ZrNbAlC [P-6m2] by ML-DFT-r2SCAN → daylight through a 10 nm film 29.1 %
Ac3Lu3As2P4 [Immm] by ML-r²SCAN+rVV10 → daylight through a 10 nm film 41.9 %
Mn3Al2Sn3Au11 [Pnma] by ML-DFT-r2SCAN → daylight through a 10 nm film 23.2 %
Pu4Hf6AsN7 [P-1] by ML-DFT-r2SCAN → daylight through a 10 nm film 33.3 %